Approximate values from a learned model for known or invented materials (not calculations).

[ML-GGA-PBEsol] Mg₃PtSn (Pnma, orthorhombic): shear modulus = 25 GPa
[ML-r²SCAN] AsCNbTa (P6₃mc, hexagonal): shear modulus = 137 GPa
[ML-r2SCAN+rVV10] H₁₄C₄N₆O₃ (C2/m, monoclinic): shear modulus = 7 GPa
[ML-r²SCAN] TiMnNb2Sb4 (I4mm): shear modulus = 60 GPa
[ML-r2SCAN+U+rVV10] I₁₄Pt₂Ru₇ (P3̄, trigonal): shear modulus = 13 GPa
[ML-r²SCAN] Zr2TaN3 (P-3m1): shear modulus = 158 GPa
[ML-r²SCAN] Nd3SiN3 (P21/m): shear modulus = 76 GPa
[ML-r²SCAN] B₂CoMn₂ (P4/mbm, tetragonal): shear modulus = 167 GPa
[ML-r²SCAN] SrTh₄ (P4/nmm, tetragonal): shear modulus = 22 GPa
[ML-r2SCAN+rVV10] GaInO₆Te (P4₂nm, tetragonal): shear modulus = 93 GPa
[ML-r2SCAN+U+rVV10] Cu₂I₄Mn (P4̄2m, tetragonal): shear modulus = 10 GPa
[ML-r²SCAN] Al₃Hf₃MnSi₂ (P6̄2m, hexagonal): shear modulus = 89 GPa
[ML-r²SCAN] Nb₆TaW (P4/mmm, tetragonal): shear modulus = 34 GPa
[ML-r²SCAN] AsK₃Se₄ (Pnma, orthorhombic): shear modulus = 8 GPa
[ML-r²SCAN] BaAgRu2O8 (C2/m): shear modulus = 12 GPa
[ML-r²SCAN] Ba₇Ge₇Pt₁₃Sn₁₅Y (I4mm, tetragonal): shear modulus = 33 GPa